Estimated by a model fitted to DFT

ML-estimated r2SCAN run on Sc2O3, interstitial Be in charge state +2, bixbyite finished: rate-limiting migration barrier = 1.84 eV
ML-estimated r2SCAN run on BeO, 0 state of the Te_O-V_O pair, wurtzite finished: migration barrier = 5.46 eV